Per our discussion, Rb₃Na₇S₇O₁₈ has an ML-estimated C12 of 23 GPa.